Estimates, from a fitted model

For each compound: ML-estimated thermal expansion coefficient [10⁻⁶/K]; ML-estimated shear modulus [GPa]; ML-estimated bulk modulus [GPa]; ML-estimated elastic modulus E [GPa]; ML-estimated Debye temperature θ_D [kelvin]
Tb₃Ni₄Si₄, 12 66 123 171 383
Zr₂CoN, 7.9 86 174 224 429
SrTiF6, 11 26.4 46.1 69 341
SrAs, 16 24.5 45.8 61 252
TiHg2O4, 12 24.4 81 66 213
tetragonal CeO₂Hg₂C (space group I4/mmm), 15 23.3 60 60 190
CaHfCl₆, 20 9.1 15.6 23.3 183
CaNdMnO₄, 11 68 137 170 462